Values estimated by a neural network for possibly hypothetical materials.

Crystal  Symmetry  Functional  Remark  Result
film of TaSn$_2$ on GaAs (100)  -  ML-DFT (r2SCAN)  -  interface energy 0.85 J/m²
Ga$_{0.9375}$Al$_{0.0625}$As/AlP interface, strained to Ge (110)  -  ML-HSE06 with spin–orbit coupling  this method failed a lab check  electron barrier from the first layer into the second -0.24 eV
δ-holmium sesquisulfide  -  ML-hybrid DFT (HSE06)  4f levels left out  estimated band gap 2.14 eV
Hf$_3$Ni$_3$Bi$_3$Sb  R3c, no. 161  ML-r2SCAN+rVV10  -  bulk modulus 119 GPa